Machine-learning estimates, not calculations

| Compound | Symmetry | Case | Method | Remark | Result |
|---|---|---|---|---|---|
| alpha-GaN | - | interstitial Cu adjacent to Li at a site normally held by Ga | surrogate HSE06 | shallow levels aren't counted | CBM-referenced depth of ε(0/-1) 1.42 eV |
| Hf0.5Zr0.5O2 in hafnia's polar orthorhombic form, with Hf and Zr in alternate (001) planes | - | one O atom in place of a host Hf atom and Ta at a site normally held by Zr side by side | surrogate HSE06 | shallow levels aren't counted | E_C − ε(-3/-4) 0.72 eV |
| 4H-SiC | P63mc | complex of a single F atom replacing C and Zn occupying one C site at nearest-neighbour separation | ML-estimated HSE06 | shallow levels aren't counted | depth of the +3/+2 level below the CBM 2.99 eV |
| fluorite CaF2 | - | Sn replacing a Ca atom beside Na substituting for Ca | ML-estimated HSE06 | shallow levels aren't counted | energy of the -1/-2 transition below the conduction band bottom 0.76 eV |
| cubic BAs | - | Sc on B's site next to interstitial F | estimated HSE06 | shallow levels aren't counted | CBM-referenced depth of ε(+1/-1) 1.36 eV |
| β-Ga2O3 | - | tin substituting for gallium paired with an extra, interstitial beryllium atom | ML-predicted HSE06 | shallow levels aren't counted | energy of the +3/+1 transition below the conduction band bottom 0.63 eV |
| 2H-WS2 | P63/mmc | nearest-neighbor pair of a Si_W substitution and selenium substituting for sulfur | surrogate HSE06 | shallow levels aren't counted | 0/-1 level below the conduction band minimum 1.2 eV |
| low quartz (SiO2) | - | Ca at a Si site next to substitutional Li on the Si sublattice | estimated HSE06 | shallow levels aren't counted | -2/-3 transition level relative to the CBM (downward) 2.96 eV |
| zinc-blende AlAs | - | P atom occupying an As site next to a C_i interstitial | ML-estimated HSE06 | shallow levels aren't counted | ε(0/-1) measured down from the conduction band edge 0.53 eV |
| wurtzite AlN | - | complex of a La_Al substitution and tin at an aluminum site | ML-predicted HSE06 | shallow levels aren't counted | distance of the +2/+1 level below the conduction band 5.46 eV |
| silicon | - | Li_i interstitial beside interstitial H | ML-HSE06 | shallow levels aren't counted | +2/0 thermodynamic level below the CBM 1.05 eV |
| bulk 2H-MoS2 | - | nearest-neighbor pair of titanium at a molybdenum site and arsenic replacing a sulfur atom | ML-HSE06 | shallow levels aren't counted | -1/-2 thermodynamic level below the CBM 0.48 eV |